# Surrogate-model predictions for possibly hypothetical materials (not calculations)

With ML-r2SCAN meta-GGA, we obtain for Pt<sub>3</sub>Bi<sub>2</sub>Sb in Cmcm, orthorhombic a ħω_p of 5.58 eV. Calculations on Zr<sub>6</sub>Pb<sub>3</sub>C<sub>4</sub> in Fd-3m, cubic with ML-r2SCAN meta-GGA yield a ħω_p of 3.02 eV. With ML-r2SCAN, from the Fermi surface, we obtain for CaZnRuH in P4/nmm, tetragonal an average plasma frequency of 4.30 eV. Calculations on CuNiTe in F-43m, cubic with ML-r2SCAN meta-GGA yield a ħω_p of 5.70 eV. Calculations on La<sub>4</sub>PdAs<sub>3</sub> in Pmm2, orthorhombic with ML-r2SCAN meta-GGA yield a ħω_p of 2.17 eV. With ML-r2SCAN meta-GGA, we obtain for Co<sub>5</sub>BiN<sub>3</sub> in P-3m1, trigonal a ħω_p of 2.41 eV. With ML-r2SCAN+rVV10, from the Fermi surface, we obtain for LaY<sub>2</sub>H<sub>6</sub> in Immm, orthorhombic an average plasma frequency of 3.28 eV. With ML-r2SCAN meta-GGA, we obtain for ZrAl<sub>2</sub>TlAu<sub>2</sub> in R-3m, rhombohedral a ħω_p of 4.53 eV. Calculations on Ti<sub>2</sub>In<sub>3</sub> in P4/m, tetragonal with ML-r2SCAN meta-GGA yield a ħω_p of 2.45 eV. Calculations on La<sub>5</sub>Si<sub>2</sub>C<sub>2</sub> in Amm2, orthorhombic with ML-r2SCAN meta-GGA yield a ħω_p of 1.55 eV. With ML-r2SCAN meta-GGA, we obtain for Nb<sub>2</sub>VSb in Ama2, orthorhombic a ħω_p of 1.88 eV. Calculations on YbAuIn in P-62m, hexagonal with ML-r2SCAN meta-GGA yield a ħω_p of 3.45 eV.